{"formula": "InAs/In0.125Ga0.875As0.4375P0.5625 heterostructure, coherently strained to (110)-oriented GaP", "xc": "ML-HSE06 + SOC", "remark": "this method failed a lab check", "hole barrier from the first layer into the second [eV]": 0.7}
{"formula": "half-Heusler YPtSb", "case": "C atom occupying a Sb lattice site (CSb), at the chemical potential limit most favorable to the defect", "xc": "ML-r²SCAN with HSE06 band edges", "remark": "further charges may be stable", "formation energy with Fermi level in mid gap [eV]": 4.5}
{"formula": "triclinic Ba3In6Ag4TeSe8", "sg": "P1, triclinic", "case": "(001)-oriented surface", "xc": "ML-r²SCAN+rVV10", "surface energy [J/m2]": 0.5}
{"formula": "trigonal AgScP2Se6", "sg": "P-31c, trigonal", "case": "P-on-Sc antisite defect (PSc), at the chemical potential limit most favorable to the defect", "xc": "ML-r²SCAN with HSE06 band edges", "remark": "further charges may be stable", "formation energy with Fermi level in mid gap [eV]": 0.6}
{"formula": "La2O3 (0001) (P-3m1) grown on BaCu2S2 (100) (Pnma)", "xc": "ML-r²SCAN+rVV10 with HSE06 band edges", "valence offset (film less substrate) [eV]": -2.1}
{"formula": "tetragonal Tl2FeGeTe4", "sg": "I-42m, tetragonal", "xc": "ML-r²SCAN+rVV10", "mean electron mass [m_e]": 0.4}
{"formula": "ZnO (0001) contacted by CoPt", "xc": "ML-r²SCAN with HSE06 band edges", "remark": "this method failed a lab check", "electron barrier [eV]": 0.8}
{"formula": "amorphous HfO2–crystalline NbPt interface, with 4.5 O/nm² at the interface", "xc": "ML-r2SCAN", "remark": "a learned potential made the glass; this method failed a lab check", "effective work function [eV]": 4.5}
{"formula": "monoclinic NaMg2Al2PTe4", "sg": "C2, monoclinic", "case": "Al-on-Te antisite defect (AlTe), at the chemical potential limit most favorable to the defect", "xc": "ML-r²SCAN with HSE06 band edges", "remark": "further charges may be stable", "formation energy with Fermi level in mid gap [eV]": 2.9}
{"formula": "cubic Zr(TeO3)2", "sg": "Pa-3, cubic", "case": "(100)-oriented surface", "xc": "ML-RPBE", "adsorption energy of N by RPBE [eV]": 2.6}
{"formula": "FeCo (110) (Pm-3m) contact to Sn2S3 (101) (Pnma)", "xc": "ML-r²SCAN+rVV10 with HSE06 band edges", "remark": "this method failed a lab check", "electron barrier [eV]": 0.6}
{"formula": "Fe (110) coating on HfO2 (001) (tetragonal zirconia structure)", "xc": "ML-r²SCAN+rVV10 with HSE06 band edges", "electron barrier [eV]": 1.8}
{"formula": "Fm-3m PaN(111) on F-43m CdS(111)A", "xc": "ML-r²SCAN+rVV10", "remark": "this method failed a lab check", "work of separation [J/m²]": 2.5}
{"formula": "Mg3HfO5", "sg": "Cmcm", "xc": "ML-r2SCAN", "estimated band gap [eV]": 4.0}
{"formula": "rhombohedral Y8Bi3Sb21Te48", "sg": "R-3m, rhombohedral", "case": "Te vacancy hopping, ion charge: -2, path: the easiest", "xc": "ML-HSE06 on a learned potential's paths", "migration barrier [eV]": 1.4}
{"formula": "monoclinic ScTi5N4", "sg": "Pm, monoclinic", "case": "(10-1)-oriented surface", "xc": "ML-r2SCAN", "work function [eV]": 3.1}
{"formula": "monoclinic BiSbTe3", "sg": "P2/m, monoclinic", "case": "Si atom occupying a Sb lattice site (SiSb)", "xc": "ML-r²SCAN+rVV10 with HSE06 band edges", "remark": "further charges may be stable", "transition level above valence band (0/-1) [eV]": 0.2}
{"formula": "InAsTe3", "sg": "Pnma", "case": "(102) surface", "xc": "ML-r2SCAN", "ionization energy [eV]": 5.1}
{"formula": "InP (110) contacted by Pd2Ge", "xc": "ML-r2SCAN", "interface energy [J/m²]": 0.7}
{"formula": "tetragonal Cs2Tl4O", "sg": "I41/acd, tetragonal", "xc": "ML-PBEsol", "energy of formation [eV/atom]": -0.5}
{"formula": "cubic Lu2NiC2", "sg": "I213, cubic", "xc": "ML-r2SCAN", "energy of formation [eV/atom]": -0.4}
{"formula": "rhombohedral CdInAsS", "sg": "R3m, rhombohedral", "case": "Mg atom occupying an In lattice site (MgIn)", "xc": "ML-r²SCAN+rVV10 with HSE06 band edges", "remark": "further charges may be stable", "transition level above valence band (0/-1) [eV]": 0.0}
{"formula": "CdAs2O6 (10-10) (P-31m)/As4Sn3O12 (100) (I-43d) junction", "xc": "ML-r²SCAN+rVV10", "remark": "this method failed a lab check", "work of separation [J/m²]": 0.9}
{"formula": "cubic Bi", "sg": "Fm-3m, cubic", "case": "dilute Ni impurity", "xc": "ML-r2SCAN", "heat of solution from its element [eV]": 1.3}
{"formula": "monoclinic CuGaSeS", "sg": "C2/m, monoclinic", "xc": "ML-r2SCAN", "remark": "without LO-TO splitting", "top optical phonon [cm-1]": 339}
{"formula": "Pt3In on Cd2SeTe(001)", "xc": "ML-r2SCAN", "interface energy [J/m²]": 0.7}
{"formula": "amorphous zirconium silicon oxynitride (Zr0.57Si0.43O0.858N0.761)", "xc": "ML-r²SCAN with HSE06's shift", "remark": "a learned potential made the glass; this method failed a lab check", "estimated Tauc gap [eV]": 3.5}
{"formula": "amorphous Y0.71Si0.19Sc0.07Al0.03O1.59", "xc": "ML-r2SCAN", "remark": "a learned potential made the glass", "estimated gap with tail states [eV]": 4.3}
{"formula": "monoclinic Cs2Ba3ThHgSe2S4", "sg": "P21, monoclinic", "case": "300 K", "xc": "ML-r2SCAN", "isotopically pure lattice thermal conductivity [W/(m K)]": 0.9}
{"formula": "orthorhombic BaLaAuSeS2", "sg": "Cmcm, orthorhombic", "case": "C atom occupying a Se lattice site (CSe)", "xc": "ML-DD-RSH-CAM", "remark": "further charges may be stable", "transition level above valence band (0/-1) [eV]": 1.6}
{"formula": "amorphous Zn46Sn43Ge7In4 oxide", "xc": "ML-r²SCAN+rVV10", "remark": "a learned potential made the glass", "density [g/cm³]": 6.1}
{"formula": "cubic Co23B6", "sg": "Fm-3m, cubic", "case": "(110)-oriented surface", "xc": "ML-PBEsol", "work function [eV]": 4.8}